Formula & Theory & Remark & Hole barrier from the film into the substrate [eV] \\
\hline
rhombohedral AgInO$_{2}$(01$\bar{1}$2) on a rhombohedral RbSmSe$_{2}$(0001) substrate, fit 2 & ML-r2SCAN+rVV10 with HSE06 band edges & 4f levels left out & -1.72 \\
Fm-3m BaF2(111) on I-42d CuInS2(101) & ML-r2SCAN+rVV10 with HSE06 band edges & - & -4.30 \\
trigonal AlPO$_{4}$(0001) on a rhombohedral RhF$_{3}$(0001) substrate & ML-r2SCAN+rVV10 with HSE06 band edges & - & -0.73 \\
tetragonal NiSi$_{3}$P$_{4}$(102) on a rhombohedral GeSb$_{2}$Te$_{4}$(0001) substrate & ML-r2SCAN+rVV10 with HSE06 band edges & - & -0.24 \\